Neural-network predictions for materials that may not exist (not first-principles results)

Sr4Th8Sn3Bi4Sb5 [P63mc]; ML-r²SCAN+rVV10; atomization energy per atom: 4.90 eV atom⁻¹